Surrogate-model predictions

[ML-estimated HSE06] baddeleyite-type HfO2, single Ba atom replacing Hf directly beside N at an interstitial site (remark: shallow levels aren't counted): +1/0 ionization level above the VBM = 1.65 eV